Machine-learning estimates, not calculations

At the ML-estimated DFT (r2SCAN) level, P migration by the interstitial mechanism in AlN (P63mc) (wurtzite, charge +5) shows a migration barrier of 3 eV. According to ML-hybrid DFT (HSE06), Se$_{\mathrm{O}}$–K$_{\mathrm{i}}$ in alpha-aluminum oxide has a binding energy (positive if they attract) (Se_O(0) + K_i(+1) → Se_O–K_i(+1)) of 0.23 eV. According to ML-predicted hybrid DFT (HSE06), Cd on Ga's site next to Hf on Ga's site in wurtzite GaN (P63mc) has a binding energy (positive if they attract) (Fermi level at the conduction band's bottom) of 0.56 eV. According to estimated DFT (r2SCAN), migration of the Cr$_{\mathrm{Ge}}$–Va$_{\mathrm{Ge}}$ pair in Ge (germanium) (#227) (diamond-cubic, q = 0) has a migration barrier of 1.06 eV. According to ML-estimated hybrid DFT (HSE06), Fe$_{\mathrm{Si}}$–Zr$_{\mathrm{Si}}$ in beta-silicon carbide has a binding energy (positive if they attract) (Fermi level at the valence band's top) of 0.19 eV. At the ML-hybrid DFT (HSE06) level, a vacancy of O next to a vacancy of O in monoclinic ZrO2 (P21/c) shows a binding energy (positive if they attract) (v_O(0) + v_O(+1) → v_O–v_O(+1)) of 0.2 eV. At the ML-hybrid DFT (HSE06) level, Y$_{\mathrm{Hf}}$–Cr$_{\mathrm{i}}$ in monoclinic hafnia (#14) shows a binding energy (positive if they attract) (Y_Hf(-1) + Cr_i(+2) → Y_Hf–Cr_i(+1)) of 0.71 eV. At the ML-hybrid DFT (HSE06) level, F$_{\mathrm{Te}}$–O$_{\mathrm{i}}$ in ZnTe (zinc telluride) (#216) shows a binding energy (positive if they attract) (F_Te(+1) + O_i(0) → F_Te–O_i(+1)) of 0.67 eV. According to surrogate hybrid DFT (HSE06), Va$_{\mathrm{Zr}}$–N$_{\mathrm{i}}$ in ordered Hf$_{0.5}$Zr$_{0.5}$O$_{2}$ (#7) (ordered alloy) (remark: shallow levels aren't counted) has a transition level above valence band (+2/+1) of 0.97 eV. According to surrogate hybrid DFT (HSE06), W on B's site next to interstitial Li in cubic BAs (F-43m) has a binding energy (positive if they attract) (W_B(+2) + Li_i(+1) → W_B–Li_i(+3)) of -0.67 eV. According to ML-hybrid DFT (HSE06), C$_{\mathrm{O}}$–F$_{\mathrm{O}}$ in MgO (magnesia) (#225) has a binding energy (positive if they attract) (Fermi level at the conduction band's bottom) of 1.31 eV. According to surrogate hybrid DFT (HSE06), Mo migration by the interstitial mechanism in Ga2O3 (C2/m) (β-phase, charge 0) has a migration barrier of 1.11 eV.